# Values estimated by a neural network for possibly hypothetical materials (not simulated directly)

ML-r2SCAN+rVV10 with HSE06 band edges predicts that substitutional cobalt on the indium site in indium antimonide (space group F$\bar{4}$3m, cubic) (remark: further charges may be stable) has a (0/1-) thermodynamic transition level below the conduction band edge of 0.28 eV.
ML-r2SCAN with HSE06 band edges gives Nb on Hf's site in HfMo2O8 (space group C2/c) (remark: further charges may be stable) a (0/1-) thermodynamic transition level below the conduction band edge of 0.46 eV.
ML-HSE06 gives an oxygen vacancy defect in tungsten trioxide (space group R$\bar{3}$c, rhombohedral) (remark: further charges may be stable) a (0/1-) thermodynamic transition level below the conduction band edge of 0.10 eV.
ML-HSE06 predicts that substitutional chlorine on the oxygen site in scheelite-type calcium selenate (remark: further charges may be stable) has a (0/1-) thermodynamic transition level below the conduction band edge of 2.58 eV.